formula, space group, system, theory, remark, result
CdB12N2, P2_1/m, -, ML-DFT (r2SCAN), -, modulus of rigidity 169 GPa
Be4SeS3, P-43m, -, ML-hybrid DFT (HSE06), -, predicted VBM–CBM gap 3.74 eV
MgPd2ZnGa, P2_1/m, -, ML-DFT (r2SCAN), -, ω_p 5.83 eV
amorphous Sb24In9Se60S7, -, -, ML-DFT (r2SCAN), a learned potential made the glass, static relative permittivity 24.2
"Pn-3m SiC2N4(110)/Pmc2_1 AlInN2(110) [wurtzite (10-10)] interface, lattice match 2", -, -, ML-r2SCAN+rVV10, this method failed a lab check, work per unit area to separate the interface into two free surfaces 0.78 J/m²
CeHfO4, C2/c, -, ML-DFT (r2SCAN), -, average electron effective mass 25.9 m₀
FrK2Cu3As2, R-3m, (0001) facet, ML-DFT (r2SCAN), -, E_ad of H using r²SCAN 0.81 eV
K2BeZnI3Br3, P-1, -, ML-r2SCAN+rVV10, -, average electron effective mass 0.47 m₀
Rh2NbSc, I4/mmm, (112) facet, ML-r2SCAN+rVV10, -, work function φ 4.12 eV
LuPt2Ga, Pnma, (211) facet, ML-DFT (PBEsol), -, E_surf 1.52 J/m²
FrSbH2Cl8, P-1, Sb self-interstitial, ML-hybrid DFT (HSE06), further charges may be stable, (+/0) level relative to the valence band maximum 2.13 eV
junction between BaTiO3 and YIn0.75Al0.25O3 on a (001) LaAl0.75Lu0.25O3 substrate, -, -, an ML model of a dielectric-dependent hybrid + SOC, this method failed a lab check, valence band offset (BaTiO3 relative to YAl0.25In0.75O3) 0.21 eV